Estimates for ideal, clean interfaces

| crystal | theory | remark | result |
|---|---|---|---|
| Cmme Pb2OClF(010) grown on P-4m2 InGaAs2(001) [zincblende (100)] | surrogate r2SCAN+rVV10 | - | interface separation energy 0.48 J m-2 |
| I4/mmm MoSi2(101) grown on Fm-3m HfC(100) | surrogate r2SCAN+rVV10 | - | interface separation energy 2.55 J m-2 |
| I4/mmm In(001) grown on P4/nmm HfSiS(001) | surrogate r2SCAN+rVV10 | - | interface separation energy 0.43 J m-2 |
| P42/mnm MgH2(110) on P3121 BaZnO2(01-12) | surrogate r2SCAN+rVV10 | - | interface separation energy 1.51 J m-2 |
| P-3m1 TiTe2(0001) on P63/mmc CrSb(10-10) | surrogate r2SCAN+rVV10 | - | interface separation energy 0.28 J m-2 |
| Pm-3n Nb3Sn(100) grown on Pm-3m YbIn(100) | surrogate r2SCAN+rVV10 | - | interface separation energy 2.99 J m-2 |
| Pm-3m LuMg(100) grown on Cmc2_1 BaZnF4(110) | surrogate r2SCAN+rVV10 | this method failed a lab check: work of separation | interface separation energy 2.7 J m-2 |
| C2/m NbTe2(20-1) on F-43m InP(110) | surrogate r2SCAN+rVV10 | this method failed a lab check: work of separation | interface separation energy 0.33 J m-2 |
| I4/mcm Pt3Ge(112) grown on Pnma SrHfO3(001) | surrogate r2SCAN+rVV10 | this method failed a lab check: work of separation | interface separation energy 1.5 J m-2 |
| Rh(001) on NaTaO3(120) (orthorhombic perovskite structure) | surrogate r2SCAN+rVV10 | this method failed a lab check: a work of adhesion's change between two substrates | work of interfacial separation per unit area 1.3 J m-2 |
| P6_3/mmc PdTe(10-10) grown on I4/mmm WSi2(101) | surrogate r2SCAN+rVV10 | - | interface separation energy 1.72 J m-2 |
| P-6m2 WN(10-10) grown on P4/mmm FePt(100) | surrogate r2SCAN+rVV10 | - | interface separation energy 2.92 J m-2 |
| Pnma TiSi(001) grown on Im-3m Li(100) | surrogate r2SCAN+rVV10 | - | interface separation energy 1.77 J m-2 |
| P-3m1 HfSe2(0001) grown on P4mm PbTiO3(100) | surrogate r2SCAN+rVV10 | - | interface separation energy 0.39 J m-2 |
| Pm-3n Mo3Ge(100) grown on P4/mbm Ta3B2(100) | surrogate r2SCAN+rVV10 | - | interface separation energy 5.12 J m-2 |
| I4/mcm Zr2Si(101) grown on Fm-3m YSe(100) | surrogate r2SCAN+rVV10 | - | interface separation energy 1.84 J m-2 |